Estimated by a model fitted to DFT

Formula & Symmetry & Case & Method & Result \\
\hline
wurtzite ZnO & - & single Mg atom replacing Zn as a nearest neighbour of interstitial Fe & ML-HSE06 & pair binding energy at total charge +1 0.03 eV \\
quartz (SiO2) & P3221 & 1NN complex of S at a site normally held by O with the Se_O substitutional defect & ML-HSE06 & Fermi-level-dependent binding energy at mid-gap 0.14 eV \\
bixbyite In2O3 & - & single Fe atom replacing In as a nearest neighbour of an interstitial H atom & ML-estimated HSE06 & binding energy of the neutral pair 0.94 eV \\
zinc-blende InP & F-43m & Ti in place of one In atom beside substitutional Fe on the In sublattice & ML-HSE06 & complex binding energy, Fe_In(0) + Ti_In(+1) → Fe_In–Ti_In(+1) 0.02 eV \\